Values estimated by a neural network for real and hypothetical materials.

Crystal, Space group, Theory, Optical polarizability [Å³ per formula unit]
MnIn2WO8, Cmmm, ML-HSE, 19.8
Cs3AlGe2O7, C2/c, ML-r²SCAN, 21.7
GeVF4, Pmn2_1, ML-HSE, 7.7
Tl6SeI4, P4/mnc, ML-HSE, 63.5
SrAg2Se2 (strontium silver selenide), P-3m1, ML-r²SCAN and r²SCAN+rVV10, 19.6
YAlSeS2, Pnma, ML-HSE, 17.1
Ba2HgTe3 (barium mercury telluride), P-3m1, ML-HSE, 38.3
Ba10YBi9O30 (barium yttrium bismuth oxide), P-1, ML-r²SCAN, 79
AgGa2N2H4Cl, P-1, ML-HSE, 14.2
Mg3SeTe2, Imm2, ML-r²SCAN, 24.8
NaSmS2, R-3m, ML-r²SCAN, 12.9
K2SbF5, P2_1/c, ML-HSE, 9.4